Learned estimates of DFT results for possibly hypothetical materials (not first-principles results).

ML-r2SCAN run on Al6 Ca2 Sc1 Sr2 Tb1 [P6/mmm, hexagonal] finished: room-temperature resistivity = 40.5 uOhm cm
ML-PBEsol run on Ag1 Nb28 Pt1 Ti7 V21 [Fddd, orthorhombic] finished: room-temperature resistivity = 124 uOhm cm
ML-r2SCAN run on Ga1 Ho2 Sc2 Si9 Th1 [P6/mmm, hexagonal] finished: room-temperature resistivity = 33.3 uOhm cm
ML-PBEsol run on Y4TaAl3Ge4 [C2] finished: room-temperature resistivity = 53 uOhm cm
ML-r2SCAN run on N7 Sc6 Zr1 [R-3m, rhombohedral] finished: room-temperature resistivity = 16.9 uOhm cm
ML-r2SCAN run on KTaSe3 [P63mc] finished: room-temperature resistivity = 133 uOhm cm
ML-r2SCAN run on Cu2 Ga1 Si1 Y1 [I4mm, tetragonal] finished: room-temperature resistivity = 10.4 uOhm cm
ML-r2SCAN run on Ni3 Pd1 Sc4 [P-3m1, trigonal] finished: room-temperature resistivity = 15.8 uOhm cm
ML-PBEsol run on Gd1 O2 Rh1 [R-3m, rhombohedral] finished: room-temperature resistivity = 16.3 uOhm cm
ML-PBEsol with spin–orbit coupling run on Cd2 Ga1 [Pa-3, cubic] finished: room-temperature resistivity = 17.3 uOhm cm
ML-r2SCAN run on Fe2 N23 Sc6 Ti18 [Fm-3m, cubic] finished: room-temperature resistivity = 50 uOhm cm
ML-r2SCAN run on Ag4 Al1 Zn4 [P-43m, cubic] finished: room-temperature resistivity = 7.6 uOhm cm
ML-PBEsol with spin–orbit coupling run on MgLa2Sb [Fm-3m] finished: room-temperature resistivity = 67 uOhm cm
ML-r2SCAN run on Sc2In2CoIr8 [P4/mmm] finished: room-temperature resistivity = 33.5 uOhm cm
ML-r2SCAN run on Ag3 Ga2 Mg1 Sc8 Sr2 [P4/mmm, tetragonal] finished: room-temperature resistivity = 65 uOhm cm
ML-r2SCAN run on Ni2TaGa [Fm-3m] finished: room-temperature resistivity = 68 uOhm cm
ML-r2SCAN run on B2 Co1 Mn2 [P4/mbm, tetragonal] finished: room-temperature resistivity = 29.5 uOhm cm
ML-r2SCAN run on Ir3 Ni1 Rh2 [C2/c, monoclinic] finished: room-temperature resistivity = 20.4 uOhm cm
ML-PBEsol run on Al2 Au1 Zr6 [P-62m, hexagonal] finished: room-temperature resistivity = 65 uOhm cm
ML-r2SCAN run on Al2 Ho2 Ir1 Rh1 [Pnma, orthorhombic] finished: room-temperature resistivity = 52 uOhm cm
ML-PBEsol run on Ta2CrCu [Fm-3m] finished: room-temperature resistivity = 29.8 uOhm cm
ML-r2SCAN run on Li1 Si2 [Pmmm, orthorhombic] finished: room-temperature resistivity = 12.2 uOhm cm
ML-r2SCAN run on P1 W1 [I4_1/amd, tetragonal] finished: room-temperature resistivity = 33.6 uOhm cm
ML-PBEsol with spin–orbit coupling run on SrMgSn [P63/mmc] finished: room-temperature resistivity = 61 uOhm cm
ML-r2SCAN run on In10 Mg12 Mn3 Rh5 [P4/mmm, tetragonal] finished: room-temperature resistivity = 22.8 uOhm cm
ML-r2SCAN run on Ag6 Au1 Mg1 [P4/mmm, tetragonal] finished: room-temperature resistivity = 3.55 uOhm cm
ML-PBEsol run on Ho2Fe3Al [R-3m] finished: room-temperature resistivity = 65 uOhm cm
ML-PBEsol with spin–orbit coupling run on GeSr3 [Pm-3m] finished: room-temperature resistivity = 65 uOhm cm
ML-r2SCAN run on MnPdPt7 [I4/mmm] finished: room-temperature resistivity = 14.5 uOhm cm
ML-r2SCAN run on B4 Ho1 V1 [P6/mmm, hexagonal] finished: room-temperature resistivity = 11.0 uOhm cm
ML-r2SCAN run on Pt2 Sn1 Y2 [P4/mbm, tetragonal] finished: room-temperature resistivity = 29.9 uOhm cm
ML-r2SCAN run on Er2 Ga7 Ge4 Pt5 [Pmmn, orthorhombic] finished: room-temperature resistivity = 38.6 uOhm cm